Estimates, from a fitted model

# ML-estimated Poisson ratio; ML-estimated formation enthalpy [eV per atom]; ML-estimated shear modulus [GPa]; ML-estimated thermal conductivity k [W/(m K)]; ML-estimated Debye temperature [K]
AgCs3Cl4: 0.32 -1.90 7.3 0.407 141
Zr0.6V0.4C0.96: 0.20 -0.83 170 17.9 715
Pt9AlCe2: 0.34 -0.86 67 11.3 249
Eu2Te3: 0.28 -1.57 19 1.39 166
Ho2(WO4)3: 0.28 -2.76 36 2.28 302
Nb2KCl11: 0.26 -1.54 6.8 0.86 169
ZnNa2O2: 0.29 -1.64 31 4.48 415
Ni2ZnGd2S6: 0.30 -1.39 37 1.43 296